{"formula": "triclinic strontium manganese oxide (Sr16Mn8O29)", "sg": "P1", "xc": "ML-r2SCAN+U", "compression modulus [GPa]": 109}
{"formula": "monoclinic calcium manganese titanium nitride (CaMnTiN3)", "sg": "C2/c", "case": "Cu at the Mn position (CuMn)", "xc": "ML-DFT-HSE06", "remark": "further charges may be stable", "(0/1−) CTL above the VBM [eV]": 0.60}